Surrogate-model predictions for real and hypothetical materials (not simulated directly).

formula & space group & system & theory & remark & result \\
\hline
ilmenite-type MgTiO$_{3}$(0001)/Mo(110) interface & - & - & ML-r2SCAN+rVV10 & this method failed a lab check & ideal work of separation 1.4 J/m2 \\
glassy Ga$_{0.56}$Se$_{0.29}$Ti$_{0.15}$ & - & - & ML-r2SCAN+rVV10 & a learned potential made the glass & mass per unit volume 5.3 g/cm3 \\
GaAs5 & Pbam & - & ML-r2SCAN+rVV10 & - & formation energy from the elements 0.0 eV per atom \\
In3Ga12BAs16 & P-1 & - & ML-r2SCAN & - & high-frequency dielectric constant 12 \\
PaN(110) [Fm-3m] on an InN(11-20) [P6$_{3}$mc] substrate & - & - & ML-r2SCAN+rVV10 with HSE06 band edges & this method failed a lab check & E$_{c}$ − E$_{F}$ at the interface -0.9 eV \\
NaScZn2In5O6 & P2/m & - & ML-r2SCAN+rVV10 & - & plasma energy 3.4 eV \\
Sr2AuMg5 & Cmcm & (100) surface & ML-r2SCAN & - & workfunction 3.1 eV \\
Ba$_{5}$Ru$_{2}$O$_{9}$I$_{2}$ & P6$_{3}$/mmc & - & ML-r2SCAN & without LO-TO splitting & maximum zone-center phonon frequency (no LO-TO splitting) 768 cm-1 \\
amorphous Si43Al43Y14 oxynitride with 27% N & - & - & ML-r2SCAN & a learned potential made the glass & DC dielectric constant 9 \\
V$_{6}$GaSn & Pm-3 & - & ML-HSE06 & - & estimated E$_{g}$ 0.0 eV \\
SrLa2Te4 & I-42d & - & ML-r2SCAN+rVV10 & without LO-TO splitting & maximum zone-center phonon frequency (no LO-TO splitting) 140 cm-1 \\
Al$_{6}$Ge$_{5}$ & R-3c & Ga substituting for Ge (Ga$_\text{Ge}$) & ML-HSE06 & further charges may be stable & transition level ε(0/-) measured from the VBM 0.0 eV \\
4H-SiC with an amorphous Lu$_{0.6}$Hf$_{0.4}$O$_{1.24}$N$_{0.31}$ overlayer & - & - & ML-r2SCAN with hybrid band edges & a learned potential made the glass; this method failed a lab check & conduction-edge offset (Lu$_{0.6}$Hf$_{0.4}$O$_{1.24}$N$_{0.31}$ relative to 4H-SiC) 0.2 eV \\
glassy aluminum boron oxynitride (Al$_{0.55}$B$_{0.45}$O$_{1.369}$N$_{0.087}$) & - & - & ML-r2SCAN+rVV10 & a learned potential made the glass & mass per unit volume 2.6 g/cm3 \\
WMnFeNi & F-43m & - & ML-HSE06 & - & estimated E$_{g}$ 0.0 eV \\
β-Ga$_{1.25}$Al$_{0.75}$O$_{3}$–β-Ga$_{0.75}$Al$_{1.25}$O$_{3}$ heterointerface, pseudomorphic on β-Ga$_{2}$O$_{3}$(−201) & - & - & an ML model of a dielectric-dependent hybrid+SOC & this method failed a lab check & valence-band offset (β-Al$_{0.75}$Ga$_{1.25}$O$_{3}$ minus β-Al$_{1.25}$Ga$_{0.75}$O$_{3}$) 0.2 eV \\
Sr$_{2}$Zn$_{5}$Si & Cmcm & - & ML-r2SCAN+rVV10 & - & K$_{0}$ 55 GPa \\
monolayer BiOBr on PdBi2 & - & - & ML-r2SCAN+rVV10 & - & rigid work of separation 0.3 J/m2 \\
CaY$_{2}$HfSe$_{6}$ & I-4 & one yttrium and one hafnium atom with their lattice sites swapped, charge: 0 & ML-r2SCAN & - & energy cost of swapping two nearby atoms 0.6 eV \\
Ir5P & C2/m & (111) surface & ML-r2SCAN & - & workfunction 5.1 eV \\
Nb$_{3}$Ta/amorphous Al$_{2}$O$_{3}$ interface & - & - & ML-r2SCAN & a learned potential made the glass; this method failed a lab check & effective work function 3.9 eV \\
Ca3Al12FeRh6 & P4/ncc & - & ML-r2SCAN & - & formation energy from the elements -0.7 eV per atom \\
Ga$_{0.625}$In$_{0.375}$As–In$_{0.5}$Ga$_{0.5}$As$_{0.5}$Sb$_{0.5}$ heterointerface, pseudomorphic on GaAs(001) & - & - & ML-HSE06+SOC & this method failed a lab check & conduction-band offset (In$_{0.5}$Ga$_{0.5}$As$_{0.5}$Sb$_{0.5}$ minus In$_{0.375}$Ga$_{0.625}$As) 0.2 eV \\
ScW$_{7}$ & P4/mmm & - & an ML model of the bands' velocities (r2SCAN, with PBEsol's spin-orbit correction) & - & intraband plasma energy at the r2SCAN level 5.1 eV \\